{"compound": "Nb15P2C10N3", "space_group": "#213", "method": "ML-r2SCAN, quasi-harmonic to first order", "mean linear thermal expansion at 300 K by r2SCAN [10⁻⁶/K]": 6.1}
{"compound": "VPd2 contact to AlGaN2(000-1)", "method": "ML-r2SCAN with HSE06 band edges", "remark": "this method failed a lab check", "electron barrier [eV]": 2.22}
{"compound": "CI2F2", "space_group": "#43", "method": "ML-HSE06+D3", "estimated band gap [eV]": 3.33}
{"compound": "a-SiO2/a-HfO2 interface with Ba–Sc oxide interlayer (cation ratio 50:50)", "method": "ML-r2SCAN meta-GGA", "remark": "a learned potential made the glass; this method failed a lab check; the HfO2 is largely crystalline", "threshold shift [V]": -0.869}
{"compound": "In0.1875Ga0.8125As0.3125Sb0.6875/In0.25Al0.75As0.125Sb0.875 heterojunction, (110) orientation, at the in-plane lattice constant of InAs", "method": "ML-HSE06 with spin–orbit coupling", "remark": "this method failed a lab check", "hole barrier from the first layer into the second [eV]": 0.17}
{"compound": "K2PtCl6(100) [Fm-3m] on Ta3N5(001) [Cmcm]", "method": "ML-r2SCAN+rVV10 with HSE06 band edges", "valence offset (film less substrate) [eV]": -2.04}
{"compound": "MgTe0.5625S0.4375/AlSb0.375As0.625 heterojunction, (001) orientation, at the in-plane lattice constant of InP", "method": "ML-HSE06 with spin–orbit coupling", "remark": "this method failed a lab check", "hole barrier from the first layer into the second [eV]": -0.92}
{"compound": "RbSrCuAg2SnS5", "space_group": "#82", "method": "ML-r2SCAN meta-GGA", "remark": "without LO-TO splitting", "top optical phonon [cm⁻¹]": 339}
{"compound": "C26H31N3O6", "space_group": "P1", "method": "ML-r2SCAN+rVV10", "bulk modulus [GPa]": 12.8}
{"compound": "BaLa3OsS3Cl9", "space_group": "#119", "method": "ML-r2SCAN+rVV10", "mean electron mass [electron masses]": 9.4}
{"compound": "amorphous AsSbTe (atomic ratio As:Sb:Te = 37:36:27)", "method": "an ML model of a learned potential", "density [g/cm³]": 5.74}
{"compound": "NbV5Mo4", "space_group": "#123", "method": "ML-r2SCAN meta-GGA", "plasma frequency [eV]": 6.59}
{"compound": "AgMg2GaTe4", "space_group": "I-42m", "system": "Mg on Ga's site, in the growth that favours it most", "method": "ML-r2SCAN with HSE06 band edges", "remark": "further charges may be stable", "formation energy with Fermi level in mid gap [eV]": 0.18}
{"compound": "CdLu on amorphous HfO2", "method": "ML-r2SCAN meta-GGA", "remark": "a learned potential made the glass", "unrelaxed work of separation [J/m²]": 3.16}
{"compound": "LiGeTaO5", "space_group": "P2/m", "system": "at 300 K", "method": "ML-r2SCAN meta-GGA", "isotopically pure lattice thermal conductivity [W/(m K)]": 5.2}
{"compound": "Ta2WMo", "space_group": "#71", "method": "ML-r2SCAN meta-GGA", "estimated band gap [eV]": 0.00}
{"compound": "Al(001) deposited on thortveitite-type Y2Si2O7(111)", "method": "ML-r2SCAN+rVV10 with HSE06 band edges", "electron barrier [eV]": 1.86}
{"compound": "YAu8Al2(131) surface", "space_group": "#12", "method": "ML-r2SCAN meta-GGA", "surface energy [J/m²]": 0.95}
{"compound": "RbNdS2(10-14) [R-3m] on InPO4(010) [Cmcm]", "method": "ML-r2SCAN+rVV10 with HSE06 band edges", "remark": "4f levels left out", "valence offset (film less substrate) [eV]": 2.57}
{"compound": "a-SiO2/a-HfO2 interface with Mo–Sc oxide interlayer (cation ratio 50:50)", "method": "ML-r2SCAN meta-GGA", "remark": "a learned potential made the glass; this method failed a lab check; the HfO2 is largely crystalline", "threshold shift [V]": -0.162}
{"compound": "Cu2(NO4)F", "space_group": "#15", "system": "F_O–O_F double antisite, charge: 0", "method": "ML-r2SCAN meta-GGA", "energy to exchange two nearby atoms [eV]": 1.81}
{"compound": "Ba3ZrNb2O9", "space_group": "P-3m1", "method": "ML-HSE06 hybrid DFT", "estimated band gap [eV]": 0.00}
{"compound": "LiCoO2(0001) [R-3m] on CaMg2N2(0001) [P-3m1]", "method": "ML-r2SCAN+rVV10 with HSE06 band edges", "valence offset (film less substrate) [eV]": -2.33}
{"compound": "ScGa2 contact to AlGaSb2(001)", "method": "ML-r2SCAN with HSE06 band edges", "remark": "this method failed a lab check", "electron barrier [eV]": 0.36}
{"compound": "Ca2LaY2ScH12", "space_group": "P3", "method": "ML-r2SCAN meta-GGA", "bulk modulus [GPa]": 63}
{"compound": "Al5N6", "space_group": "R3m", "system": "(0001) surface", "method": "ML-DFT (PBEsol)", "work function [eV]": 6.16}
{"compound": "Pd7Ga", "space_group": "#225", "method": "ML-r2SCAN meta-GGA", "energy of formation [eV per atom]": -0.22}
{"compound": "amorphous Sn67In20Ga13 oxide", "method": "ML-r2SCAN+rVV10", "remark": "a learned potential made the glass", "formation energy [eV/atom]": -1.78}
{"compound": "amorphous Fe39Ni51B10", "method": "ML-r2SCAN meta-GGA", "remark": "a learned potential made the glass", "density [g/cm³]": 8.15}
{"compound": "CdBeSe2", "space_group": "#33", "system": "Y atom occupying a Cd lattice site (YCd)", "method": "ML-HSE06 hybrid DFT", "remark": "further charges may be stable", "transition level above valence band (+1/0) [eV]": 2.67}
{"compound": "BaSrCa5Bi2SiO6", "space_group": "#42", "method": "ML-HSE06 hybrid DFT", "electronic permittivity": 5.74}
{"compound": "Zn2BiInSe5", "space_group": "#36", "method": "ML-r2SCAN+rVV10", "mean lattice thermal conductivity with one isotope of each element at 300 K by the Boltzmann equation in r2SCAN [W/(m K)]": 1.45}